Predictions of a model fitted to DFT for materials that may not exist:

compound & symmetry & method & effective mass of electrons [mₑ] \\
\hline
MgGePbCl3F3 & Pm & ML-r²SCAN+rVV10 & 0.84 \\
La5Cr6Se4O20 & #1 & ML-r²SCAN+U & 5.9 \\
TiSbCO5 & #160 & ML-r²SCAN+U & 4.3 \\
BaMg2Cl6 & #162 & ML-r²SCAN+rVV10 & 0.44 \\
Ca2P3 & #14 & ML-r²SCAN+rVV10 & 0.80 \\
P3TeBr3Cl4 & P3m1 & ML-r²SCAN+rVV10 & 0.82 \\
Mg8Sb5Br & #82 & ML-r2SCAN & 0.266 \\
KAg2Cl3 & Cmcm & ML-r²SCAN+rVV10 & 0.44 \\